TiN(100) (Fm$\bar{3}$m)/Ba$_{2}$OTe(001) (P4/nmm) junction
functional: ML-r²SCAN+rVV10
remark: this method failed a lab check
separation work: 0.5 J m-2

NdCd(110) (Pm$\bar{3}$m)/RbErS$_{2}$(10$\bar{1}$1) (R$\bar{3}$m) junction
functional: ML-r²SCAN+rVV10
remark: this method failed a lab check
separation work: 0.7 J m-2

Pm-3n V3Sb(100) on P63/mmc InGaO3(0001)
functional: ML-r²SCAN+rVV10
remark: this method failed a lab check
separation work: 3.0 J m-2

InP(110) (F$\bar{4}$3m)/Sr$_{4}$P$_{2}$O(001) (I4/mmm) junction
functional: ML-r²SCAN+rVV10
remark: this method failed a lab check
separation work: 0.8 J m-2

VB$_{2}$(10$\bar{1}$1) (P6/mmm)/BiOF(001) (P4/nmm) junction
functional: ML-r²SCAN+rVV10
remark: this method failed a lab check
separation work: 0.6 J m-2

Y$_{5}$Si$_{3}$(0001) (P6$_{3}$/mcm)/V$_{2}$O$_{5}$(001) (P2$_{1}$/m) junction
functional: ML-r²SCAN+rVV10
remark: this method failed a lab check
separation work: 4.9 J m-2

Pnma AlO2H(100) on I4/mmm Ba3In2O6(001)
functional: ML-r²SCAN+rVV10
remark: this method failed a lab check
separation work: 0.7 J m-2

CuAl(11$\bar{2}$) (C2/m)/PtIn$_{2}$(111) (Fm$\bar{3}$m) junction
functional: ML-r²SCAN+rVV10
remark: this method failed a lab check
separation work: 2.0 J m-2

Fm-3m Ir(111) on Pm-3m BaNbO3(111)
functional: ML-r²SCAN+rVV10
remark: this method failed a lab check
separation work: 4.4 J m-2

PbI$_{2}$(0001) (P6$_{3}$mc)/Ca$_{4}$As$_{2}$O(001) (I4/mmm) junction
functional: ML-r²SCAN+rVV10
remark: this method failed a lab check
separation work: 0.3 J m-2

Fm-3m LaP(100) on P63/mmc GaSe(0001), fit 2
functional: ML-r²SCAN+rVV10
remark: this method failed a lab check
separation work: 0.3 J m-2

P63/mmc Ti3AlC2(0001) on R-3m KTbS2(10-11)
functional: ML-r²SCAN+rVV10
remark: this method failed a lab check
separation work: 1.4 J m-2